# Output of a DFT surrogate for real and hypothetical materials

ML-r2SCAN+U predicts that InCrSeO$_6$ [P$\bar{3}$1c] (at 300 K) has a heat-capacity-weighted anharmonic linewidth-to-frequency ratio in percent of 0.8.